Calculated results with some random noise added

## ZrSiO4 (I41/amd), Ta migration by the interstitial mechanism, zircon-type, charge +2, unpaired electrons: 1
approximate r2SCAN results
long-range migration barrier (along [0 0 1]): 0.19 eV